According to ML-r2SCAN+rVV10, a neutral Ag vacancy defect in Ba₃La₅Ag₆Bi₆ (R-3m, #166) (Ag-rich conditions) has a formation energy before relaxation of 0.52 eV.
According to ML-r²SCAN, a neutral W vacancy defect in BaW₂Ge₂ (P222₁, #17) (W-rich conditions) has a formation energy before relaxation of 2.08 eV.